{"formula": "In0.125Al0.125Ga0.75As0.4375Sb0.5625/Cd0.75Mg0.25S on InP(001)", "xc": "ML-HSE06+SOC", "remark": "this method failed a lab check", "ΔEc (Cd0.75Mg0.25S relative to In0.125Al0.125Ga0.75As0.4375Sb0.5625) [eV]": -0.30}
{"formula": "GaAs0.5P0.5/GaAs0.4375P0.5625 on GaAs0.875Sb0.125(001)", "xc": "ML-HSE06+SOC", "remark": "this method failed a lab check", "ΔEc (GaAs0.4375P0.5625 relative to GaAs0.5P0.5) [eV]": -0.01}
{"formula": "interface of InAs1−xSbx (x = 0.0625) with ZnTe, coherently strained to (001)-oriented InAs", "xc": "ML-HSE06+SOC", "remark": "this method failed a lab check", "ΔEc (ZnTe relative to InAs0.9375Sb0.0625) [eV]": 1.56}
{"formula": "interface of GaAs1−xPx (x = 0.4375) with AlAs1−xSbx (x = 0.0625), coherently strained to (110)-oriented In0.0625Al0.9375P", "xc": "ML-HSE06+SOC", "remark": "this method failed a lab check", "ΔEc (AlAs0.9375Sb0.0625 relative to GaAs0.5625P0.4375) [eV]": -0.64}